Estimates, from a fitted model

For each compound: ML-estimated second-order elastic constant C11 [GPa]; ML-estimated elastic modulus [GPa]; ML-estimated melting point [K]; ML-estimated total thermal conductivity [W/m·K]; ML-estimated Debye characteristic temperature [K]
Mg0.08Sc0.7Al1.29Zn0.74Fe0.18O4 298, 230, 1900, 5.8, 669
O6Sb2Sn (P-31m, #162) 241, 130, 1373, 5.9, 373
RbNaSO4 (P63) 64, 47.2, 1040, 1.3, 347
Sn0.8B0.2O2 284, 194, 1770, 13, 488
Na3LiHo3F13 112, 77, 1078, 2.2, 356
Zn3Al2(SiO4)3 294, 227, 1778, 3.9, 675
AlO (aluminum(II) oxide) 210, 171, 1923, 23, 656
Mo3Sb6.84Yb0.16 179, 146, 1516, 4.3, 280
V0.93Al0.07 227, 121, 1821, 14, 422
K2AgGaCl6 37.4, 22.9, 622, 0.56, 185
Ba4CaO5 132, 103, 2094, 1.5, 312
TiAs0.591B1.379 381, 344, 2370, 28, 730
Al0.4Si0.6 147, 117, 925, 30, 507